Calculated results with some random noise added

4H-SiC, vacancy-Sc pair (VSi–ScSi) by approximate HSE06 (remark: Sc_Si–v_Si(0) can rearrange into a lower defect; the host may rearrange around Sc_Si–v_Si(0); Sc_Si–v_Si(-1) can rearrange into a lower defect; Sc_Si–v_Si can rearrange into a lower defect) → E(-1/0) - E_VBM 1.12 eV
baddeleyite-type HfO2, Ti-In pair (TiHf–InHf) by approximate HSE06 (remark: the host may rearrange around In_Hf–Ti_Hf(+1)) → E(0/+1) - E_VBM 0.36 eV
monoclinic ZrO2 in P21/c, Al on Zr's site next to Cl on O's site by approximate HSE06 (remark: the host may rearrange around Al_Zr–Cl_O(+4)) → E(0/+4) - E_VBM 0.88 eV
α-Al2O3 in R-3c, rhombohedral, La-F pair (LaAl–FO) by approximate HSE06 (remark: some electrons of F_O–La_Al(-2) may be the host's own) → E(-2/-1) - E_VBM 7.07 eV